MnVCoB$_2$ [I-4m2, tetragonal] was studied in ML-r2SCAN meta-GGA, where its plasma frequency equals 3.84 eV.